Estimated by a model fitted to DFT

compound & method & remark & result \\
\hline
YRh$_{2}$(110) [Fd$\bar{3}$m] on an Al(100) [Fm$\bar{3}$m] substrate & estimated r²SCAN+rVV10 & - & work of interfacial separation 4.08 J m-2 \\
Pm-3m HfRu(110) on R-3c TeO3(10-11) & estimated r²SCAN+rVV10 & this method failed a lab check: work of separation & work of interfacial separation 6.22 J m-2 \\
CuInS$_{2}$(101) [I$\bar{4}$2d] on a ZnSb(010) [Pbca] substrate & estimated r²SCAN+rVV10 & - & work of interfacial separation 0.72 J m-2 \\
C2/m Ni3Sn4(100) on I-42d AgAlSe2(110) & estimated r²SCAN+rVV10 & this method failed a lab check: work of separation & work of interfacial separation 1.39 J m-2 \\
Ta(110) on TiO2(001) (anatase structure) & estimated r²SCAN+rVV10 & this method failed a lab check: a work of adhesion's change between two substrates & work of separation (WoS) 2.7 J m-2 \\
R-3m CuInO2(01-12) on I41/amd CaCrO4(110) & estimated r²SCAN+rVV10 & - & work of interfacial separation 0.79 J m-2 \\
SrCuAs(10$\bar{1}$0) [P6$_{3}$/mmc] on a TiO$_{2}$(100) [P4$_{2}$/mnm] substrate & estimated r²SCAN+rVV10 & - & work of interfacial separation 0.58 J m-2 \\
InSb(100) [F$\bar{4}$3m] on a BeO$_{2}$H$_{2}$(001) [P2$_{1}$2$_{1}$2$_{1}$] substrate & estimated r²SCAN+rVV10 & - & work of interfacial separation 0.41 J m-2 \\
Fm-3m Au(100) on Immm Na2PtO2(010) & estimated r²SCAN+rVV10 & this method failed a lab check: work of separation & work of interfacial separation 1.3 J m-2 \\
Pt$_{2}$Te$_{3}$(0001) [R$\bar{3}$m] on a Zn(0001) [P6$_{3}$/mmc] substrate & estimated r²SCAN+rVV10 & - & work of interfacial separation 0.61 J m-2 \\
P63/mmc Pt2B(0001) on Fm-3m MgS(100) & estimated r²SCAN+rVV10 & this method failed a lab check: work of separation & work of interfacial separation 1.35 J m-2 \\
LaRu$_{2}$(111) [Fd$\bar{3}$m] on a K$_{2}$MgH$_{4}$(001) [I4/mmm] substrate & estimated r²SCAN+rVV10 & this method failed a lab check: work of separation & work of interfacial separation 0.7 J m-2 \\
P63/mmc Hf(0001) on I4/mmm NbGa3(101) & estimated r²SCAN+rVV10 & - & work of interfacial separation 3.64 J m-2 \\
YbSi$_{2}$(11$\bar{2}$0) [P6/mmm] on an As$_{2}$Te$_{3}$(001) [C2/m] substrate & estimated r²SCAN+rVV10 & this method failed a lab check: work of separation & work of interfacial separation 0.72 J m-2 \\
NdGa$_{2}$(10$\bar{1}$2) [P6/mmm] on a Ni$_{3}$P(110) [I$\bar{4}$] substrate & estimated r²SCAN+rVV10 & - & work of interfacial separation 2.58 J m-2 \\
Au(111)/B-type pentoxide-type Ta$_{2}$O$_{5}$(111) stack & estimated r²SCAN+rVV10 & this method failed a lab check: a work of adhesion's change between two substrates & work of separation (WoS) 0.5 J m-2 \\
RbDyO$_{2}$(0001) [R$\bar{3}$m] on a Li$_{2}$S(111) [Fm$\bar{3}$m] substrate & estimated r²SCAN+rVV10 & - & work of interfacial separation 0.22 J m-2 \\
P-43m Cu3NbSe4(100) on P4/nmm LaSF(101) & estimated r²SCAN+rVV10 & - & work of interfacial separation 0.93 J m-2 \\
Pa-3 PtP2(100) on C2/c Ba2ZnO3(001) & estimated r²SCAN+rVV10 & - & work of interfacial separation 1.35 J m-2 \\
P4/mcc NbTe4(110) on Im-3m Fe(110) & estimated r²SCAN+rVV10 & - & work of interfacial separation 1.9 J m-2 \\
TaSi$_{2}$(0001) [P6$_{4}$22] on a Cu$_{3}$Sn(100) [Pmmn] substrate & estimated r²SCAN+rVV10 & - & work of interfacial separation 2.93 J m-2 \\
Ta$_{5}$N$_{6}$(0001) [P6$_{3}$/mcm] on a BaNbO$_{3}$(111) [Pm$\bar{3}$m] substrate & estimated r²SCAN+rVV10 & - & work of interfacial separation 1.97 J m-2 \\
Th(111) [Fm$\bar{3}$m] on a TaTe$_{2}$(20$\bar{1}$) [C2/m] substrate & estimated r²SCAN+rVV10 & - & work of interfacial separation 1.97 J m-2 \\
P6222 TaGe2(10-10) on P213 RuSi(110) & estimated r²SCAN+rVV10 & this method failed a lab check: work of separation & work of interfacial separation 3.47 J m-2 \\